ML-DFT-r2SCAN gives a Hf5Si3/silicon (001) Schottky junction, with In segregation a γ_int of 1.05 J/m². ML-r2SCAN+rVV10 gives BaIn2Te2S2 in Cccm (remark: without LO-TO splitting) a top zone-centre optical mode of 320 cm⁻¹.